1. Sc4GaCoAs3 (space group I-4): ML-r²SCAN spin-orbit-corrected cohesive energy E_coh 4.66 eV/atom
2. MgV₂ZnRuO₉ (space group Aea2): ML-r²SCAN shifted to the HSE06 gap estimated absorption onset relative to the band gap 0.070 eV
3. La2PdAg (space group P21/m): ML-r²SCAN imaginary permittivity ε″ at 633 nm 12.2
4. Tl₂MgGeS₄ (space group I4̄2m): ML-r²SCAN Eg (r2SCAN, no SOC) 1.13 eV
5. ZnGa₂Te₃Se (space group P1): ML-r²SCAN+rVV10 and r²SCAN largest shear piezoelectric strain coefficient 2.96 pC/N
6. Y₂AgGe (space group Amm2): ML-r²SCAN interband ε2 at 0.75 eV 24.3
7. TiZn₂ (space group P6₃/mmc): ML-r²SCAN vibrational free energy F_vib at T = 1000 K -374 meV/atom
8. Ni(111) on LiCl(110) (rock salt structure): ML-r²SCAN+rVV10 (remark: this method failed a lab check) Young–Dupré contact angle 137 deg